Machine-learning estimates, not calculations

TiSi2(010) [Fddd]/cubic YSe(100) interface
functional: ML-r²SCAN+rVV10
separation work: 1.49 J/m2

PdSi(011)–Cr(110) interface
functional: ML-r²SCAN+rVV10
remark: this method has passed no lab check, and failed one on pairs that react
ideal work of separation (W_sep): 3.28 J/m2

zinc-blende BN(100)/rhombohedral LaAlO3(01-12) interface
functional: ML-r²SCAN+rVV10
separation work: 2.97 J/m2

trigonal Co2AlSi2(01-11)/face-centered cubic Rh(100) interface
functional: ML-r²SCAN+rVV10
separation work: 5.24 J/m2